{"formula": "Fd-3m Gd2Ti2O7(110) on Pnma Sb2Se3(100)", "xc": "ML-r2SCAN+rVV10 with HSE06 band edges", "remark": "4f levels left out", "valence offset (film less substrate) [eV]": -2.10}
{"formula": "amorphous SiO₂/HfO₂ stack with an oxide layer whose cations are 50% calcium and 50% dysprosium", "xc": "ML-DFT-r2SCAN", "remark": "a learned potential made the glass; this method failed a lab check; the HfO2 is largely crystalline", "threshold shift [V]": -0.663}
{"formula": "BeSiN₂(100)/Cs₂O(10-14) interface", "xc": "ML-r2SCAN+rVV10 with HSE06 band edges", "valence offset (film less substrate) [eV]": -1.25}
{"formula": "SiO(MoO₃)", "sg": "Pna2₁", "case": "(010) surface plane", "xc": "ML-r2SCAN+rVV10", "ionization potential [eV]": 6.21}
{"formula": "ordered Cd₀.₂Zn₀.₈Te", "sg": "I-4", "case": "(130) surface plane", "xc": "ML-DFT-r2SCAN", "surface energy [J/m²]": 0.36}
{"formula": "YAg₂SnS₄", "sg": "I-4m2", "case": "(100) surface plane", "xc": "ML-DFT-r2SCAN", "surface energy [J/m²]": 0.38}
{"formula": "melt-quenched amorphous (La₂O₃)₀.₅₅(Ta₂O₅)₀.₄₅", "xc": "ML-r2SCAN with HSE06's shift", "remark": "a learned potential made the glass; this method failed a lab check", "predicted Tauc gap [eV]": 5.12}
{"formula": "Cs₃KCa₂TlCl₉", "sg": "C2", "xc": "ML-DFT-HSE06", "predicted band gap [eV]": 5.45}